Crystal & Space group & Theory & Cohesive energy E_c [eV per atom] \\
\hline
monoclinic Rb₄ZrO₄ & C2/m & ML-DFT-r2SCAN & 4.41 \\
BaTa4S8 & P63/mmc & ML-DFT-r2SCAN & 5.89 \\
triclinic BaCo₂Te₄ & P1̄ & ML-DFT-r2SCAN & 3.48 \\
Ba12La12In5Ga2Sn3 & P31m & ML-DFT-r2SCAN & 3.40 \\
orthorhombic Ti₂AuZn₃ & Fmmm & ML-r2SCAN+rVV10 & 3.41 \\
Sc2CrNi3Ge4 & P-4m2 & ML-DFT-r2SCAN & 4.64 \\
monoclinic Ti₂NbCa₃ & P2/c & ML-DFT-r2SCAN & 3.49 \\
LaV2Fe3Ni6Ge & R3 & ML-DFT-r2SCAN & 4.70 \\
tetragonal Al₂RhO₅ & P4/mmm & ML-DFT-r2SCAN & 5.50 \\
orthorhombic La₂Ag₂O₂TeS & Pmc2₁ & ML-DFT-r2SCAN & 5.22 \\
monoclinic N₂₀H₁₆F₂Ge & Cc & ML-r2SCAN+rVV10 & 3.76 \\
monoclinic RuGe₁₅Si₈S₈ & C2 & ML-r2SCAN+rVV10 & 4.23 \\